Within ML-DFT (r2SCAN), a VMnCo₄Ga₂(101̄4) slab (space group R3̄m) is found to have a WF of 4.26 eV.

MnScInS₄ (space group Imma) was studied in ML-DFT (r2SCAN), where its predicted energy gap equals 0.56 eV.